Note: every value here is a machine-learned estimate of the named method's result; none was calculated or measured. Some random noise has been added.

Modelling the Co_i defect at the Si(111) face beneath a layer of Fe3Si (remark: an idealized interface) with ML-r2SCAN, one finds that the bulk-to-interface transfer energy (dopant energy at the best interface site minus that in the semiconductor) is -3.20 eV.
Going by ML-r2SCAN, the segregation energy (minimum dopant energy over interface sites minus its energy within the semiconductor) for one vanadium atom in an interstitial position in the interfacial region of amorphous Ta0.7Ga0.3O2.2/Si(001) (remark: an idealized interface; a learned potential made the glass) should be 0.1 eV.
In the case of a single Zn interstitial at an interface site in the amorphous Ta0.8Zr0.2O2.4/SiGe3(001) stack (remark: an idealized interface; a learned potential made the glass), the bulk-to-interface segregation energy from ML-r2SCAN is -2.3 eV.
The value we adopt for the ML-r2SCAN segregation energy per atom (most stable interface position minus a position inside the semiconductor) of one Nb atom in an interstitial position where NiSi2 (fluorite type) meets Ge(110) (remark: an idealized interface) is about -3.8 eV.
Our ML-r2SCAN estimate of the dopant segregation energy (best interface site relative to the semiconductor interior, negative if the interface is preferred) for an extra Mn atom between lattice sites at the SiGe(110) face beneath a layer of TaSi2 (remark: an idealized interface) is -2.68 eV.
